Estimated by a model fitted to DFT

{"formula": "fluorite CeO2", "case": "complex of a Cu interstitial defect and a Fe interstitial defect", "xc": "ML-HSE06", "Eb ((Cu_i–Fe_i)^6+ from Cu_i^2+ + Fe_i^4+, energy cost of separating the pair) [eV]": -0.76}